Fe9CuGe3Ir3Pt8 (P4/mmm) was studied in ML-DFT (r2SCAN), where its predicted energy gap equals 0.00 eV. Within ML-DFT (r2SCAN), Na2Ag7Sb2F22 (P-1) is found to have a predicted energy gap of 0.04 eV. Within ML-DFT (r2SCAN), Tb(OH)2Cl (P2_1/m) (remark: 4f levels left out) is found to have a predicted energy gap of 5.32 eV. Cu2GaInO4 (P-3m1) was studied in ML-DFT (r2SCAN), where its predicted energy gap equals 0.82 eV. La2CoPtGe4 (Amm2) was studied in ML-DFT (r2SCAN), where its predicted energy gap equals 0.00 eV. Within ML-DFT (r2SCAN), Na2Ni2USe4 (P-3m1) is found to have a predicted energy gap of 0.00 eV. LiMg4Ir2H13 (P6_3/mmc) was studied in ML-r2SCAN+rVV10, where its predicted energy gap equals 3.24 eV. Within ML-r2SCAN+rVV10, MgCd2Be2S5 (Pmna) is found to have a predicted energy gap of 2.94 eV. CaCo2V2O8 (I4_1cd) was studied in ML-r2SCAN+U, where its predicted energy gap equals 2.82 eV. HoFe2GeC (Cmcm) was studied in ML-DFT (r2SCAN) (remark: 4f levels left out), where its predicted energy gap equals 0.00 eV. Within ML-r2SCAN+rVV10, RuSi3Ge4 (R3) is found to have a predicted energy gap of 0.21 eV. Within ML-r2SCAN+rVV10, TbFe6Te8 (R-3) (remark: 4f levels left out) is found to have a predicted energy gap of 0.00 eV. Within ML-DFT (r2SCAN), La2Y3Ag5Te4Se6 (Fmm2) is found to have a predicted energy gap of 1.06 eV. Within ML-DFT (r2SCAN), ZrVGe (P4/mbm) is found to have a predicted energy gap of 0.00 eV. Within ML-r2SCAN+U, Li2MnSnO4 (P4122) is found to have a predicted energy gap of 1.97 eV. RbCr3O8 (Pmma) was studied in ML-DFT (r2SCAN), where its predicted energy gap equals 1.60 eV.